ML estimates for materials that may not exist

When the Ca₂Si(011) [Pnma]/SrN₂O₆(110) [Pa3̄] interface is calculated with ML-r²SCAN+rVV10 (remark: this method failed a lab check), the work of separation is 2.22 J/m².
We ran ML-r²SCAN+rVV10 on Fm-3m Ir(111) on Pmn21 AgCu2PS4(010) (remark: this method failed a lab check) and found that its work of separation is 1.82 J/m².
When the CaMg₂Bi₂(0001) [P3̄m1]/KAs(010) [P2₁2₁2₁] interface is calculated with ML-r²SCAN+rVV10 (remark: this method failed a lab check), the work of separation is 0.57 J/m².
When the Se(101̄0) [P3₁21]/InSe(0001) [R3m] interface, coincidence cell 2 is calculated with ML-r²SCAN+rVV10 (remark: this method failed a lab check), the work of separation is 0.22 J/m².
When P-3m1 BaMg2Bi2(0001) on P63mc CdSe(10-10) is calculated with ML-r²SCAN+rVV10 (remark: this method failed a lab check), the work of separation is 0.70 J/m².
We ran ML-r²SCAN+rVV10 on the CuBr(110) [F4̄3m]/CuGaS₂(110) [I4̄2d] interface (remark: this method failed a lab check) and found that its work of separation is 0.65 J/m².
When the SrMg₂As₂(0001) [P3̄m1]/ZrO₂(110) [Pca2₁] interface is calculated with ML-r²SCAN+rVV10 (remark: this method failed a lab check), the work of separation is 1.41 J/m².
We ran ML-r²SCAN+rVV10 on P-6m2 MoP(10-11) on Pcca BiGaO3(001) (remark: this method failed a lab check) and found that its work of separation is 1.53 J/m².